Estimates, from a fitted model

For each compound: ML-estimated Debye characteristic temperature [kelvin]; ML-estimated formation enthalpy [eV/atom]; ML-estimated melting point [K]; ML-estimated total thermal conductivity [W/mK]
Eu2NiGa8, 270 -0.50 1130 21.0
SnAgCa, 240 -0.50 1255 25.6
CdAu₀.₆Pt₀.₄, 180 -0.29 1074 77
Hf0.79Ta0.21, 160 -0.04 2129 16.3
Ta₀.₇₈Hf₀.₂₂, 220 -0.05 2792 24.8
AlMo₂C, 510 -0.23 2185 27.5
Gd₀.₂₅Ce₀.₇₅GaPd, 210 -0.86 1384 7.8
LaNi₂P₁.₃₁Ge₀.₆₉, 380 -0.94 1658 13.8
Sn₀.₈Al₀.₂Au₅, 130 -0.06 945 34.0
YZnBaO4, 400 -2.96 1750 2.19
O₄GaCa₂, 490 -2.80 1801 4.17
Ni₀.₉₇₇₂Mo₀.₀₂₂₈, 470 0.00 1673 87
NbZrPr, 190 -0.04 1445 9.7
NaCeSrH2O2, 360 -2.02 1353 2.37
Bi₂CdSe₄, 170 -0.41 1040 0.78
Mn₂Ca₂Te₃, 210 -1.10 1499 1.63